Surrogate-model predictions

Crystal & Space group & Case & Functional & Remark & Result \\
\hline
zinc-blende GaP & F-43m & interstitial Be next to interstitial Li & ML-HSE06 & shallow levels aren't counted & (+3/+1) defect level above the top of the valence band 0.73 eV \\
4H-CSi & - & interstitial vanadium atom complexed with C-site S & ML-estimated HSE06 & shallow levels aren't counted & (+1/0) defect level above the top of the valence band 2.79 eV \\
ordered Hf0.5Zr0.5O2 & Pc & Hf-site Zn complexed with Zr-site Ti (Zn_Hf–Ti_Zr), an ordered alloy & estimated HSE06 & shallow levels aren't counted & (-3/-4) defect level above the top of the valence band 5.45 eV \\
HfO2 & Pca21 & C on O's site next to interstitial vanadium (V, which isn't a vacancy) & estimated HSE06 & shallow levels aren't counted & (+8/+7) defect level above the top of the valence band 1.94 eV \\